ML estimates:

Na2Ca2FeH8 in Pbam by ML-r2SCAN → low-frequency dielectric constant 10.0
Mn$_3$Rh in Cmcm, (010) face by ML-r2SCAN → surface energy σ 1.85 J/m^2
Sr$_3$Hf$_2$ZrN$_6$ in C2/m by ML-r2SCAN (remark: without LO-TO splitting) → highest phonon wavenumber at q = 0 (without LO–TO splitting) 628 cm^-1
As$_2$S in P2$_1$ by ML-r2SCAN+rVV10 → hole effective mass 0.83 m_0
I-42m Cu2HgSiTe4(110) on P21/m TiS3(001) by ML-r2SCAN+rVV10 with HSE06 band edges → valence band offset E$_v$(Cu$_2$HgSiTe$_4$) − E$_v$(TiS$_3$) 0.64 eV
Co$_{20}$Ge$_3$B$_6$ in Fm-3m, (110) face by ML-r2SCAN → surface energy σ 2.33 J/m^2
amorphous Al31Si28Sr22La19 oxide by ML-r2SCAN (remark: a learned potential made the glass) → static dielectric constant ε$_0$ 11.0
Y5Ni3 in P4/ncc, (211) surface by ML-r2SCAN → WF 3.10 eV
Tl2PbHfS4 in C2/c by ML-r2SCAN+rVV10 → average electron effective mass 0.32 m_0
Co (0001)/Mo$_2$N (100) stack by ML-r2SCAN+rVV10 (remark: this method failed a lab check) → ideal work of separation (W$_{sep}$) 3.73 J/m^2
La$_2$O$_3$ (lanthanum sesquioxide) in Ia-3, (111) face by ML-r2SCAN+rVV10 → ionization potential (IP) 4.92 eV
W$_3$Re$_2$N$_4$ in P6$_3$/mmc, (10-10) face by an ML model of the study of adsorption in HSE06 (starting from r2SCAN's structures) → chlorine adsorption energy calculated with the HSE06 hybrid functional -2.02 eV